Machine-learning estimates for real and hypothetical materials (not first-principles results)

ML-r2SCAN run on Co2P on ZnTe(110) finished: interface energy = 1.39 J/m²
ML-r2SCAN run on ScCo/ZnSe(001) finished: interface energy = -0.26 J/m²